Output of a DFT surrogate for materials that may not exist

When CaLaCuSe2S (space group Cmcm, orthorhombic) is calculated with ML-r²SCAN+rVV10 and r²SCAN, the hole-polaron binding energy E_b is 52 meV.